A fitted model's guesses (not first-principles results)

| crystal | space group | method | electronic dielectric constant |
|---|---|---|---|
| FeMnSi₂O₆ | C2/c | ML-HSE06 | 3.1 |